ML estimates for real and hypothetical materials (not first-principles results):

According to ML-HSE06 on a learned potential's paths, migration of the oxygen vacancy in LiFeBO3 [P1] (ion charge: -2, path: the easiest) has a diffusion barrier of 0.91 eV.

According to ML-r²SCAN on a learned potential's paths, Mg migration by the interstitial mechanism in MgS [F-43m] (charge: 3, path: the easiest) has a diffusion barrier of 1.06 eV.

At the ML-r²SCAN on a learned potential's paths level, migration of the cobalt vacancy in CoIrBe2 [Fm-3m] (path: the easiest) shows a diffusion barrier of 1.83 eV.

According to ML-HSE06 on a learned potential's paths, migration of the oxygen vacancy in CeSn3O8 [I-42m] (ion charge: -2, path: the easiest) has a diffusion barrier of 0.61 eV.

At the ML-r²SCAN on a learned potential's paths level, Pt migration by the vacancy mechanism in Ta2NiPt3 [Pmm2] (path: the easiest) shows a diffusion barrier of 1.66 eV.

According to ML-HSE06 on a learned potential's paths, interstitial beryllium (Be(i)) diffusion in Li6UBeS7 [Pmmm] (ion charge: 2, path: the easiest) has a diffusion barrier of 0.60 eV.

At the ML-HSE06 on a learned potential's paths level, Mg migration by the vacancy mechanism in As2Mg3 [C2/m] (charge: -2, path: the easiest) shows a diffusion barrier of 0.54 eV.

According to ML-r²SCAN on a learned potential's paths, Li migration by the vacancy mechanism in LiNbO3 [R3c] (charge: 1, path: the easiest) has a diffusion barrier of 1.25 eV.

According to ML-HSE06 on a learned potential's paths, migration of the germanium vacancy in ordered Sn0.5Ge0.5As [C2/m] (ion charge: 3, path: the easiest) has a diffusion barrier of 0.87 eV.

At the ML-r²SCAN on a learned potential's paths level, migration of the magnesium vacancy in BaMg5Ga2 [Immm] (path: the easiest) shows a diffusion barrier of 0.53 eV.

At the ML-r²SCAN on a learned potential's paths level, interstitial zinc (Zn(i)) diffusion in zinc aluminate (ZnAl2O4) [Imma] (ion charge: 2, path: the easiest) shows a diffusion barrier of 0.12 eV.

At the ML-r²SCAN on a learned potential's paths level, migration of the calcium vacancy in CaCdBN [P4/nmm] (path: the easiest) shows a diffusion barrier of 1.32 eV.